Machine-learning estimates, not calculations

orthorhombic Fe₃Al₂Si₄(010) on hexagonal Ho(10-11) / ML-estimated r2SCAN+rVV10 / work of separation 3.31 J/m²
Fd-3m MgSc2S4(100) on P-4m2 Si3Ge(110) [diamond structure (100)] / ML-estimated r2SCAN+rVV10 / work of separation 1.45 J/m²
tetragonal Ir₃Si(110) on hexagonal Mg(0001) / ML-estimated r2SCAN+rVV10 / work of separation 4.11 J/m²
hexagonal Nb₂AlC(10-10) on cubic PmPo(100) / ML-estimated r2SCAN+rVV10 / work of separation 1.48 J/m²